Neither calculated nor measured, every value below is a machine-learned model's estimate of what the named method would find. Some random noise has been added.

The entry for a Sn substitutional on Ga complexed with interstitial Sc in CuAu-type In₀.₅Ga₀.₅As (an ordered alloy) records the ML-predicted DFT-HSE06 binding energy (neutral pair from neutral constituents, energy released on pairing) as 0.4 eV.
Based on ML-predicted DFT-HSE06, the pairwise binding energy for O on the Se sublattice in the first coordination shell of Sn occupying one Mo site in MoSe$_{2}$ monolayer (remark: all defects neutral) is estimated at about 0.68 eV.
Within the ML-predicted DFT-HSE06 approximation, the defect-pair binding energy (all species neutral, positive for attraction) for the 1NN complex of an extra Zn atom on the monolayer with a vacant Se site in MoSe$_{2}$ monolayer takes the value 3.11 eV.
Q: What is the ML-predicted DFT-HSE06 binding energy for neutral defects (energy released on pairing) for Al on Ga's site next to interstitial Pd in zinc-blende GaSb (F-43m)? A: 0.5 eV.
The binding energy E$_b$ for neutral defects (positive if bound) obtained with ML-predicted DFT-HSE06 for an Ag–Pd defect pair (Ag$_{\mathrm{i}}$–Pd$_{\mathrm{Si}}$) in zircon (ZrSiO$_4$) is 6.09 eV.
For N on O's site next to interstitial W in rutile TiO2 (P42/mnm), the association energy (positive means attraction) for neutral pair from neutral constituents expected from ML-predicted DFT-HSE06 is about 3.40 eV.
Note on the complex formed by a H interstitial and a S interstitial (H_i–S_i) in GaSb: association energy for neutral pair from neutral constituents (> 0 is attractive) with ML-predicted DFT-HSE06 is 1.3 eV.
For the complex binding energy (neutral pair from neutral constituents, energy released on pairing) for an interstitial chlorine atom complexed with cobalt substituting for cadmium in zinc-blende CdTe, the ML-predicted DFT-HSE06 value is 2.0 eV.
Q: What is the ML-predicted DFT-HSE06 pairing energy (energy released on pairing) for neutral pair from neutral constituents for the Sc–O complex (Sc_i–O_i) in zinc-blende GaAs (F-43m)? A: 1.7 eV.
[ML-predicted DFT-HSE06] The binding energy (positive if they attract) (between neutral defects) for the complex formed by Sb incorporated on the In sublattice and C incorporated on the P sublattice in ZB indium phosphide is about 1.3 eV.
For a pair made of interstitial carbon and a rhenium-on-cadmium substitution in cubic cadmium telluride, ML-predicted DFT-HSE06 gives the binding energy (positive if they attract) (between neutral defects) as about 3.7 eV.
Q: What is the ML-predicted DFT-HSE06 binding energy (neutral pair from neutral constituents, energy cost of separating the pair) for Mo on Ga's site next to Na on Ga's site in zinc-blende GaAs (F-43m)? A: about 1.01 eV.
Here the binding energy (positive if they attract) (between neutral defects) for the chlorine–hydrogen complex (Clᵢ–Hᵢ) in wurtzite beryllium oxide (#186) is given by ML-predicted DFT-HSE06 as about 4.1 eV.
Method: ML-predicted DFT-HSE06; property: E_b (positive if bound) for neutral defects; structure: a nearest-neighbor B_i–Bi_Se pair in 2H-WSe2; value: 1.61 eV.
Note that the ML-predicted DFT-HSE06 binding energy (positive if they attract) (between neutral defects) for the S–Cl complex (S_Se–Cl_Se) in cubic ZnSe is 0.7 eV.
For reference, the ML-predicted DFT-HSE06 association energy for neutral pair from neutral constituents (positive means attraction) for the lithium-iron pair (Li_{i}–Fe_{i}) in bixbyite diindium trioxide (Ia-3) is about -0.3 eV.
